{"compound": "TeNbPt4", "space_group": "Pnc2", "method": "ML-r²SCAN", "formation energy [eV/atom]": -0.47}
{"compound": "SnOsF6", "space_group": "Fm-3m", "method": "ML-r²SCAN", "shear modulus [GPa]": 14.4}
{"compound": "Pt2TiGe", "space_group": "Pmm2", "system": "(120) surface", "method": "ML-r²SCAN", "work function [eV]": 4.56}
{"compound": "non-crystalline Ta0.91Al0.05Zr0.04Ox", "method": "ML-r2SCAN with HSE06's shift", "remark": "a learned potential made the glass; this method failed a lab check", "predicted Tauc gap [eV]": 4.69}
{"compound": "Ba2P2S6", "space_group": "P21/c", "system": "neutral vacant phosphorus site (Va_P), in the phosphorus-rich limit", "method": "ML-r²SCAN", "formation energy [eV]": 3.42}
{"compound": "ReTc gate electrode on a-HfO2", "method": "ML-r²SCAN", "remark": "a learned potential made the glass", "unrelaxed work of separation [J/m²]": 2.66}
{"compound": "K2MgFeH6", "space_group": "P-3m1", "method": "ML-r²SCAN", "hole mass [m_e]": 30.7}
{"compound": "Pm-3m PrMg(110) on Im-3m Ta(110)", "method": "ML-r2SCAN+rVV10", "remark": "this method failed a lab check", "work of separation [J/m²]": 2.80}
{"compound": "WO2(SO3)", "space_group": "Cc", "method": "ML-r²SCAN", "bulk modulus [GPa]": 59}
{"compound": "HfTe3 (001) [P21/m] on Pt (111) [Fm-3m]", "method": "ML-r2SCAN+rVV10", "remark": "this method failed a lab check", "work of separation [J/m²]": 1.61}
{"compound": "F-terminated diamond (111) covered by V2C", "method": "ML-r2SCAN with HSE06 band edges", "remark": "this method failed a lab check", "electron barrier [eV]": 1.23}
{"compound": "Al2GeS4", "space_group": "Pnma", "method": "ML-r²SCAN", "electronic permittivity": 7.15}
{"compound": "junction between InAs0.25P0.75 and In0.875Al0.125As (substrate: In0.875Ga0.125P(001))", "method": "ML-HSE06 with spin–orbit coupling", "remark": "this method failed a lab check", "electron barrier from the first layer into the second [eV]": -0.17}
{"compound": "Fm-3m KCl(100) on F-43m ZnS(110)", "method": "ML-r2SCAN+rVV10 with HSE06 band edges", "valence offset (film less substrate) [eV]": -1.70}
{"compound": "Pm-3m BaMoO3(100) on P21/m PbTi3O7(001)", "method": "ML-r2SCAN+rVV10 with HSE06 band edges", "remark": "this method failed a lab check", "electron barrier [eV]": 0.62}
{"compound": "non-crystalline Mg0.34Ta0.34Al0.32Ox", "method": "ML-r²SCAN", "remark": "a learned potential made the glass", "predicted gap with tail states [eV]": 3.95}
{"compound": "K4NiF6", "space_group": "R-3c", "method": "ML-r2SCAN+U and PBEsol+U", "static dielectric constant": 6.02}
{"compound": "TeCu2P2", "space_group": "P-3m1", "method": "ML-r²SCAN", "phonon-limited resistivity at 300 K [μΩ cm]": 28.1}
{"compound": "BiVO4", "space_group": "P1", "method": "ML-HSE", "electronic permittivity": 4.77}
{"compound": "BaV(SO4)2", "space_group": "R-3", "system": "silicon on the vanadium site (Si_V)", "method": "ML-HSE", "remark": "further charges may be stable", "transition level above valence band (0/-1) [eV]": 3.66}
{"compound": "P63/mmc Ti2InN(0001) on Fm-3m CaSe(100)", "method": "ML-r2SCAN+rVV10 with HSE06 band edges", "remark": "this method failed a lab check", "electron barrier [eV]": 0.09}
{"compound": "Nb14PdPt", "space_group": "Cmmm", "system": "(010)-oriented surface", "method": "ML-r²SCAN", "work function [eV]": 4.43}
{"compound": "SrO (100) [Fm-3m]/Y6WO12 (11-20) [R-3]", "method": "ML-r2SCAN+rVV10 with HSE06 band edges", "valence offset (film less substrate) [eV]": 0.25}
{"compound": "EuMnTi2O6", "space_group": "R3", "method": "ML-r2SCAN+U+rVV10", "bulk modulus [GPa]": 161}
{"compound": "junction between CdS and AlAs0.125Sb0.875 (substrate: GaAs(001))", "method": "ML-HSE06 with spin–orbit coupling", "remark": "this method failed a lab check", "hole barrier from the first layer into the second [eV]": -1.98}
{"compound": "PdPtAl2", "space_group": "I4/mmm", "method": "ML-BEEF-vdW", "formation energy [eV/atom]": -0.94}
{"compound": "Hf", "space_group": "P63/mmc", "system": "dilute Pt impurity", "method": "ML-r²SCAN", "heat of solution from its element [eV]": -0.97}
{"compound": "MgTaO4", "space_group": "P-1", "method": "ML-HSE", "formation energy [eV/atom]": -2.63}
{"compound": "a-Sr0.8Zn0.2O1.1–Si3Ge interface", "method": "ML-r2SCAN with hybrid band edges", "remark": "a learned potential made the glass; this method failed a lab check", "electron barrier [eV]": 0.96}
{"compound": "TiAl on AlGaN2(10-10)", "method": "ML-r²SCAN", "interface energy [J/m²]": 0.12}
{"compound": "MoB on AlAs(110)", "method": "ML-r²SCAN", "interface energy [J/m²]": 1.94}
{"compound": "Li2CuGaF6", "space_group": "Pnnm", "method": "ML-r²SCAN", "mean electron effective mass [m_e]": 0.63}